Estimates, from a fitted model

# ML-estimated band gap [eV]; ML-estimated Debye characteristic temperature [K]
H<sub>2</sub>P<sub>2</sub>Se<sub>6</sub> is 2.27, 160
Co<sub>2.5</sub>Ni<sub>0.5</sub>O<sub>4</sub> is 1.29, 493
ErAgS2 is 2.50, 223
TmAl<sub>4</sub>Cu<sub>3</sub>O<sub>12</sub> is 1.88, 696
ErIn2P2 is 0.79, 281
F<sub>2</sub> is 6.13, 157
Li<sub>6</sub>AsS<sub>5</sub>Br is 2.79, 315
Na<sub>4</sub>H<sub>30</sub>S<sub>1.95</sub>Se<sub>0.05</sub>O<sub>23</sub> is 6.65, 381